These calculated values have been blurred a little, so none is exact.

Result for 1L-Mg(OH)$_2$/1L-SnSe$_2$ (remark: unreliable, as it has next to no gap), approximate r²SCAN+rVV10 with HSE06 band edges level, electron barrier from the lower sheet into the upper: about 3.72 eV.
Approximate r²SCAN (VASP, on a learned potential's structure, cutoff ev: 450, mesh ang: 32) puts the segregation energy per defect for a Σ5(310) grain boundary in Ir with Cl for its roomy atom at about -2.99 eV.
System: LaGa$_2$ on a SiGe(110) substrate (remark: this method failed its lab check); functional: approximate r²SCAN with HSE06 band edges; electron barrier: 1.07 eV.
Using approximate HSE06, we find that the segregation energy (from the interior of InP) for S incorporated on As or P sites at the In$_{0.5}$Al$_{0.5}$As/InP(001) heterojunction interface (areal density 1.43 × 10¹⁴ cm⁻²) is about -0.02 eV.
In this work, the free energy of segregation to grain boundaries for Sb in Ni at 600 K at the approximate r2SCAN level is about -0.77 eV.
In the case of a complex of Cl replacing O and F replacing O in α-Al$_2$O$_3$ (remark: a lower state of Cl_O–F_O(+3) may be missing), the transition level above valence band (+3/+2) from approximate r2SCAN is about 0.04 eV.
The approximate HSE06+SOC number for the electron barrier from the first layer into the second of InP/In0.1875Al0.6875Ga0.125As on InP(001) is 0.31 eV.
Note on the Al-for-Si substitution at plane 2, site 1 (4-fold coordinated by Si) in a-Ti$_{0.33}$Si$_{0.67}$-on-Si contact sample 3: shift of the electron barrier with approximate r²SCAN (VASP, relaxed) is about 0.2 eV.
We consider a complex of Ti replacing Hf and interstitial O in HfO$_2$ (Pca2$_1$), for which the approximate HSE06 binding energy (positive if they attract) (between neutral defects) is about -0.15 eV.
